All results below come from a machine-learned surrogate that estimates what the named method would give; none is a calculation or measurement. Some random noise has been added.

Note that the surrogate r²SCAN+rVV10 work of separation after relaxation for a film of In(101) on Nb-terminated Nb₂AlC(0001) (211 MAX structure) with 12.0 atoms/nm² of H at the interface (remark: this method has passed no lab check, and failed one on pairs that react) is 0.64 J/m2.
In the surrogate DFT (r2SCAN) description of one Sc atom in an interstitial position located at the SiGe(001)/Ti₀.₆Zn₀.₄O₁.₆ boundary (remark: an idealized interface; a learned potential made the glass), the dopant segregation energy (best interface site relative to the semiconductor interior, negative if the interface is preferred) is -5.01 eV.
[surrogate DFT (r2SCAN)] The relaxed separation work for the Pd(001)/Sr-terminated SrHfO₃(101) (orthorhombic perovskite structure) interface after the addition of Mg at a dose of 7.5e14 cm^-2 (remark: not checked against measurements) is 1.2 J/m2.
In the surrogate hybrid DFT (HSE06) description of a vacancy whose nearest neighbours include one Sn and three Te in diamond cubic Si (Fd-3m), the total binding energy (fully separated minus clustered, neutral charge states throughout) is about 8.9 eV.
With the surrogate DFT (r2SCAN) functional, the dopant segregation energy for an interstitial Pd atom at the plane of contact between ZrIr₃ and Si(111) (remark: an idealized interface) works out to -1.8 eV.
Property: association energy (neutral pair from neutral constituents, positive = bound); system: Zn on Si's site next to interstitial Al in α-quartz SiO2 (P3221); surrogate hybrid DFT (HSE06) value: about 10.2 eV.
